crystal; method; remark; work of separation [J/m²]
R-3m B13C2(01-15) on Ima2 Ca2Al2O5(010); ML-r2SCAN+rVV10; this method failed a lab check; 2.83
Pm-3n V3Sn(111) on P3221 SiO2(01-11); ML-r2SCAN+rVV10; this method failed a lab check; 2.54